At the ML-HSE06 level, LaScO3 (P63/mmc) shows an εs of 30.4.
At the ML-HSE06 level, MgY4S4 (P3m1, trigonal) shows a predicted energy band gap of 0.00 eV.
At the ML-r2SCAN+rVV10 level, amorphous Te88Fe12 oxide (remark: a learned potential made the glass) shows a Young modulus of 46.9 GPa.
According to ML-r2SCAN+rVV10, the Re(10-10)–single-layer HfSe2 interface has a rigid work of separation of 1.58 J m⁻².
According to ML-HSEsol, Hf8Hg7PbSi16As32 (R-3c, rhombohedral) has a predicted energy band gap of 0.25 eV.
According to an ML model of a dielectric-dependent hybrid + spin-orbit coupling, the β-AlIn0.5Ga0.5O3/β-In0.5Ga1.5O3 heterojunction, coherently strained to (010)-oriented β-Al0.25Ga1.75O3 (remark: this method failed a lab check) has a valence band offset ΔEv (positive if lower in β-In0.5Ga1.5O3) of -0.09 eV.
At the ML-HSE06 level, Mg4NI5 (P3m1) shows a predicted energy band gap of 2.97 eV.
According to ML-r2SCAN with HSE06's shift, amorphous ZrO2/Al2O3-doped HfO2 (13.8 mol% ZrO2 and 6.4 mol% Al2O3) (remark: a learned potential made the glass; this method failed a lab check) has a predicted Eg (Tauc) of 5.41 eV.
According to ML-r2SCAN+rVV10, amorphous Al55Y24Hf21 oxide (remark: a learned potential made the glass) has a formation energy relative to the pure elements of -3.51 eV per atom.
According to ML-r2SCAN+rVV10 with HSE06 band edges, the Ni(111)–single-layer MoSSe (S side down) interface (remark: this method failed a lab check) has a φBn of 0.66 eV.
According to ML-HSEsol, BaTiP2S8 (P-3, trigonal) has an εs of 21.9.
According to ML-r2SCAN+rVV10, Li2ThNpBr9F (P63/mmc, hexagonal) has a formation enthalpy of -2.00 eV per atom.